Estimates, from a fitted model

Columns: ML-estimated thermal conductivity [W/m·K]; ML-estimated bulk modulus [GPa]; ML-estimated enthalpy of formation from the elements [eV/atom]; ML-estimated highest phonon frequency [cm⁻¹]; ML-estimated Debye temperature [kelvin]
magnesium bromide MgBr: 8.1, 28.4, -1.37, 258, 235
sodium scandium titanium oxide NaScTi₂O₆: 2.77, 142, -3.29, 811, 621
tungsten tantalum sulfide W₀.₈₃Ta₀.₁₇S₂: 26.4, 64, -0.91, 450, 259
Hf3Pt3Sb4: 2.43, 140, -0.87, 218, 248
cadmium magnesium oxide Cd₀.₆₆Mg₀.₃₄O: 6.1, 141, -1.89, 482, 412
lanthanum magnesium sulfide LaMg₂S₂: 21.6, 63, -1.60, 334, 328
CdI0.16Cl1.84: 1.09, 22.8, -1.28, 242, 172
Al1 As1 O5 Sr1: 2.99, 103, -2.75, 971, 479
cadmium tin germanide Cd₂Sn₀.₉₅Ge₀.₀₅: 29.2, 48.1, -0.01, 128, 174
Zn₀.₄₂Cd₀.₄₂Be₀.₀₄Mg₀.₁₂Se: 2.00, 58, -0.85, 391, 223
Ba1 Ge1 In2 Se6: 0.54, 34.1, -0.95, 285, 191
CsRb3Dy6Cl22: 0.76, 19.8, -2.55, 279, 172
Zr5Al2.47Si0.53: 6.8, 109, -0.57, 406, 358
Mn3Co3As4: 4.38, 96, -0.31, 299, 338
barium ruthenium selenide BaRuSe₃: 0.97, 58, -1.06, 243, 198
tantalum indium oxide TaIn₃O₇: 2.61, 178, -2.29, 850, 424
thulium chromium antimonide Tm₃Cr₂Sb₅: 7.1, 75, -0.73, 211, 234
FeCr1.4Mo0.6O4: 4.90, 175, -2.02, 677, 493
Eu1 K1 O8 Te2: 3.10, 75, -1.88, 827, 319
intermetallic Al₁₂Pt₁₉: 17.6, 217, -0.93, 358, 282
Eu5PdCl6O4: 2.03, 61, -2.82, 417, 245
gallium cobalt oxide GaCo₂O₄: 8.8, 224, -1.69, 686, 536
Mo2 Pd1 S6: 18.8, 43.8, -0.64, 475, 258
N4 Ni1 Si3: 21.3, 218, -1.02, 946, 865
Co3 Ge2 S2: 3.03, 119, -0.38, 411, 409
calcium gallium antimonide Ca₃GaSb₃: 1.48, 41.3, -0.92, 241, 246
potassium thallium chloride KTl₂Cl₃: 0.490, 18.5, -1.42, 139, 140
Rb₄Pb₀.₈₅Ni₀.₁₅TeO₆: 0.75, 39.5, -1.58, 655, 218
As6 Co1 P1 S18: 1.94, 14.6, -0.17, 543, 200
Sc4 Se12 Si3: 2.12, 39.9, -1.26, 499, 238
potassium aluminum telluride KAlTe₂: 1.21, 20.0, -0.96, 334, 172
Bi₃.₇₉O₂.₅Se₀.₅: 0.79, 71, -0.81, 397, 180